Surrogate-model predictions

Co$_{2}$MnSi(111) (Fm$\bar{3}$m)/BaPd(111) (Cmcm) by estimated r2SCAN+rVV10 → work of separation 2.31 J/m^2
Im-3m Na(110) on Fm-3m PbF2(110) by estimated r2SCAN+rVV10 (remark: this method failed a lab check: work of separation) → work of separation 0.61 J/m^2